Estimates, from a fitted model

Columns: ML-estimated index of refraction; ML-estimated volume per atom V₀ [Å³]; ML-estimated bulk modulus K [GPa]
K6I2Br2O15 = 1.63 17.0 27.3
Ca3Ga2C3O12 = 1.72 11.0 107
K1.94Ag0.06O2 = 1.60 19.3 31.8
Ca0.97Pd0.03SnO3 (Pnma) = 1.98 12.3 169
K2CoS2F16 = 1.34 14.5 14.2
Ba1.85Co0.15Ca0.9Cu2.14O8Tl1.96 = 2.60 14.3 108
K0.06Cs0.94Cl = 1.62 36 17.9
Mg7Sn3O12F2 = 1.79 10.9 147
Li12Ta2SO13 = 1.81 9.6 86
CuSn(NdO3)2 = 2.18 12.6 154
LiHgBr3 = 1.94 28 19.6
CoAuS2Br = 2.96 20 40.7
Rb4ZrO4 = 1.68 23 36.2
GeNa6O8S (I4_1/amd) = 1.54 12.8 52
Mg2GeH2O5 = 1.62 10.5 68
SrH4Br2O2 = 1.71 15.2 25.7
SiOs2O6 = 2.20 10.2 259
In0.01Al0.99N = 2.11 10.5 209
Sr4BiO(BO3)3 = 1.84 13.8 71
Rb3LuAs2O8 = 1.66 17.0 49.9
Fe1.8Ga1.2O4 = 2.16 10.7 175
Ba3Al2Cl2O5 (I4/mmm) = 1.81 18.0 75
Hg3N2 = 3.25 18.4 59
Ga0.4In0.6P (F-43m) = 3.13 23 76